According to ML-r2SCAN+rVV10 with HSE06 band edges, Fm-3m SrS(100) on Fd-3m ZnGa2O4(110), fit 2 has a valence band offset ΔE$_v$ (positive if lower in ZnGa$_2$O$_4$) of 2.10 eV. According to ML-r2SCAN, LuTi on amorphous HfO2 (remark: a learned potential made the glass; this method failed a lab check) has an effective work function (EWF) of 3.33 eV.